MgCa5Mn3 in P63/mcm | ML-r²SCAN | √⟨v_F²⟩ 2.77 ×10⁵ m/s
Sc3Mg2Hf2 in Cmmm | ML-r²SCAN | √⟨v_F²⟩ 2.80 ×10⁵ m/s
Ti4GeSe8 in R-3m | ML-r²SCAN | √⟨v_F²⟩ 2.34 ×10⁵ m/s
Ta2Te10Pt3Se6 in Cmm2 | ML-r²SCAN+rVV10 | √⟨v_F²⟩ 3.58 ×10⁵ m/s
Ta2V3Ga3Pd16Pt4 in P63/mmc | ML-r²SCAN | √⟨v_F²⟩ 2.49 ×10⁵ m/s
Ba3Bi4Sn4 in Immm | ML-r²SCAN | √⟨v_F²⟩ 5.83 ×10⁵ m/s
Y2Sc3Pd4Sb6 in Immm | ML-r²SCAN | √⟨v_F²⟩ 3.43 ×10⁵ m/s
Ta14Nb6AlRu2 in P63/mmc | ML-r²SCAN | √⟨v_F²⟩ 2.18 ×10⁵ m/s
Sr4Ga8SiNi6Ir in P21/m | ML-r²SCAN | √⟨v_F²⟩ 4.23 ×10⁵ m/s
La2Zn5Pb in Cmcm | ML-r²SCAN | √⟨v_F²⟩ 3.79 ×10⁵ m/s
YbCr3Ni2 in P6/mmm | ML-r²SCAN | √⟨v_F²⟩ 1.98 ×10⁵ m/s
CoRu2 in C2/m | ML-r²SCAN | √⟨v_F²⟩ 3.26 ×10⁵ m/s
La2Pd3PtSb4 in P-4m2 | ML-r²SCAN | √⟨v_F²⟩ 5.93 ×10⁵ m/s
MoMnNi14 in P4/mmm | ML-r²SCAN | √⟨v_F²⟩ 1.75 ×10⁵ m/s
YRu2 in Fd-3m | ML-r²SCAN | √⟨v_F²⟩ 3.31 ×10⁵ m/s
Ba3CaMn24P4N12 in R-3m | ML-r²SCAN | √⟨v_F²⟩ 1.58 ×10⁵ m/s